Estimated by a model fitted to DFT

Formula & System & Functional & Binding energy in the neutral charge state [eV] \\
\hline
litharge-type SnO & Hf on Sn's site next to interstitial Mn & surrogate HSE06 & 0.24 \\